Predictions of a model fitted to DFT for real and hypothetical materials.

With ML-r2SCAN+rVV10, we obtain for Na2PO2N (space group Cmc21) a bulk elastic modulus of 79 GPa. With ML-HSE06 with spin–orbit coupling, we obtain for InAs/In0.625Al0.125Ga0.25As0.5P0.5 grown on GaAs(001) (remark: this method failed a lab check) a VBM of the first layer relative to the second layer of 0.48 eV. With ML-r2SCAN+rVV10, we obtain for C24H26N8 (space group P-1) an E_form of 0.00 eV/atom. Calculations on the (111) surface of ScLaGe2 (space group Pnma) with ML-DFT (r2SCAN) yield a surface formation energy of 1.03 J/m2. With ML-DFT (r2SCAN), we obtain for Ni6Hf2Y2P5 (space group Cmcm) a shear modulus μ of 93 GPa. With ML-r2SCAN with HSE06 band edges, we obtain for Te on Si's site in BaSi2O5 (space group Cmce) (in the growth that favours it most) (remark: further charges may be stable) a ΔHf (EF = E_VBM + Eg/2) of 2.90 eV. With ML-r2SCAN+rVV10, we obtain for the Ag(001)/NiSi(111) (MnP type) interface (remark: this method failed a lab check) a W_sep of 2.21 J/m2. Calculations on PbZrxHf1−xO3 (x = 0.5)/PbHfO3 grown on PrScO3(001) with an ML model of a dielectric-dependent hybrid with spin–orbit coupling (remark: this method failed a lab check) yield a VBM of the first layer relative to the second layer of 0.02 eV. With an ML model of a dielectric-dependent hybrid with spin–orbit coupling, we obtain for CaSnO3/Sr0.5Pb0.5TiO3 on PrScO3(001) (remark: this method failed a lab check) a CBM of the second layer relative to the first layer of -0.33 eV. With an ML model of the study of adsorption in HSE06+D4 (starting from r2SCAN's structures), we obtain for the (010) surface of ScNaS2 (space group Aea2) an E_ads(H) from HSE06+D4 of 1.21 eV. With ML-DFT (r2SCAN), we obtain for the (001) surface of PdNa2Br3 (space group Pnma) a surface formation energy of 0.15 J/m2. With ML-r2SCAN+rVV10, we obtain for the (210) surface of BiHgNa (space group Pnma) a workfunction of 3.81 eV. Calculations on SrO2(001) covered by Bi2MoO6(110) with ML-r2SCAN+rVV10 with HSE06 band edges yield a VBM of the film relative to the substrate of -0.56 eV. With ML-DFT (r2SCAN), we obtain for ordered Ba0.5Sr0.5Y2O4 (space group Pmc21) a shear modulus μ of 66 GPa. Calculations on a neutral O vacancy in CaMg7O8 (space group Fm-3m) (O-rich) with ML-hybrid DFT (HSE06) yield a formation energy E_f of 6.97 eV. With ML-r2SCAN+rVV10, we obtain for AgGaS2(101) with a NbIr3(100) overlayer (remark: this method failed a lab check) a W_sep of 2.62 J/m2. Calculations on the N(Te) defect in tellurium (space group R-3) with ML-r2SCAN+rVV10 with HSE06 band edges (remark: further charges may be stable) yield a (0/-1) acceptor level above the valence band of 0.01 eV. Calculations on AlCaFrTeH6 (space group C2221) with ML-DFT (r2SCAN) yield a predicted bandgap of 2.80 eV. Calculations on amorphous 36.6Al2O3-59.2SiO2-4.2Y2O3 (mol%) with ML-DFT (r2SCAN) (remark: a learned potential made the glass) yield a predicted band gap (tail states included) of 4.50 eV. With ML-DFT (r2SCAN), we obtain for amorphous SiO2/HfO2 with an oxide layer of 75% U and 25% Ce (remark: a learned potential made the glass; this method failed a lab check; the HfO2 is largely crystalline) a threshold voltage shift of -0.337 V. With ML-r2SCAN+rVV10, we obtain for TlGaTaF6 (space group P3m1) an electron effective mass m* of 4.6 m0. Calculations on YN(100) covered by AlP(110) with ML-r2SCAN+rVV10 with HSE06 band edges yield a VBM of the film relative to the substrate of 0.15 eV. Calculations on the CrMgP2Se6 homobilayer with ML-r2SCAN+rVV10 (remark: this method failed a lab check) yield a work of separation W_sep of 0.245 J/m2. With ML-hybrid DFT (HSE06), we obtain for Sb3AsSe6 (space group Imm2) a predicted bandgap of 0.71 eV.